Calculated results with some random noise added

Within approximate HSE06, the Cl_O-Y_Zr pair in monoclinic ZrO2 (remark: the host may rearrange around Cl_O–Y_Zr(+2); the host may rearrange around Cl_O(+3)) is found to have an association energy for Cl_O(+3) + Y_Zr(-1) → Cl_O–Y_Zr(+2) of 0.88 eV. Pd(i) carrying total charge +2 in BN in F-43m (zinc-blende, unpaired electrons: 2) was studied in approximate r2SCAN (remark: If the spin changes on the way, to 0 unpaired electrons, the barrier in r2SCAN could be as low as 2.29 eV; In HSE06 the form with 0 unpaired electrons is 0.10 eV lower, and its own barrier is 2.36 eV), where its rate-limiting migration barrier (in all three dimensions) equals 2.19 eV. Within approximate HSE06, a single O vacancy and substitutional Al on the Zr site side by side in Hf0.5Zr0.5O2 in hafnia's polar orthorhombic form, with Hf and Zr in alternate (001) planes is found to have a binding energy (positive if they attract) (Al_Zr(0) + v_O(+2) → Al_Zr–v_O(+2)) of 1.16 eV. The S_O-Li_i complex in monoclinic HfO2 was studied in approximate HSE06 (remark: a level of S_O–Li_i may be missing), where its defect-pair binding energy for S_O(+2) + Li_i(+1) → S_O–Li_i(+3) equals 0.08 eV. The In_Ge-V_Ge pair in Ge-I was studied in approximate HSE06, where its neutral complex dissociation energy equals 2.07 eV. A single Sn atom replacing Si paired with one O atom in an interstitial position at nearest-neighbour distance in α-quartz SiO2 was studied in approximate HSE06 (remark: the host may rearrange around Sn_Si–O_i(-1)), where its equilibrium binding energy at mid-gap equals 0.46 eV. Within approximate HSE06, the nearest-neighbour pair of N on the O sublattice and F occupying one O site in theta-Al2O3 is found to have a charge transition level (0/-2) below the conduction band minimum of -0.52 eV. Within approximate r2SCAN, Pd_i^+2 in In2O3 in Ia-3 (bixbyite, unpaired electrons: 2) (remark: The lowest form's or the saddle's largest moves, in the smaller cell and then in HSE06, add up to over 0.8 Å, so HSE06's value is less sure; If the spin changes on the way, to 0 unpaired electrons, the barrier in r2SCAN could be as low as 1.35 eV; If the spin changes on the way, to 0 unpaired electrons, the barrier in HSE06 could be as low as 1.25 eV) is found to have a migration barrier (in all three dimensions) of 1.34 eV.